Estimates, from a fitted model

# ML-estimated shear modulus G [GPa]; ML-estimated Young's modulus [gigapascals]; ML-estimated enthalpy of formation ΔH_f [eV/atom]
SrNd2Ga2O7: 82, 203, -3.1
SiCr2Ag: 67, 177, -0.05
NdPrO3: 59, 153, -3.7
B2Sb: 72, 171, 0.12
YbLi2Sn: 25.0, 58, -0.58
ZrBr2.67Cl0.56: 8.7, 23.2, -1.7
CaCo1.2126Mn0.0774Ni0.58As2: 41.1, 104, -0.65
Zr2Te2FePt: 40.5, 106, -0.79
ZrIr0.1Mo0.9Fe: 60, 167, -0.22
Ba2O8Pt3 (R-3m): 35.7, 96, -1.5
Ni5Ga2: 67, 187, -0.32
CsBaF3: 16.1, 42.0, -3.6
ZrGeNi4: 80, 219, -0.51
Mn0.703Ni0.1976Fe0.0494Cu0.05: 69, 174, -0.11
TiBAl: 136, 318, -0.73
Eu2Si2O7: 54, 151, -3.4
Li2ZnSiSe4: 17.7, 46.1, -1.0
MgGeAs2: 27.4, 71, -0.34
LaAl0.11Ni4.89: 60, 162, -0.27
ZrCr0.09Al1.91: 80, 196, -0.53
Cs3La3AlSb3F30: 13.2, 33.0, -3.3
C0.92Ga0.08: 105, 258, 0.13
Al0.98Ga0.02Sb: 30.9, 75, -0.26
WReO4 (Cmmm): 112, 283, -1.8